Rough figures, taken from calculations and perturbed at random

When a nearest-neighbor pair of fluorine substituting for oxygen and barium in place of one hafnium atom in monoclinic HfO2 is calculated with approximate HSE06 (remark: the host may rearrange around Ba_Hf–F_O(+1)), the E(+1/-1) − E_VBM is 1.44 eV.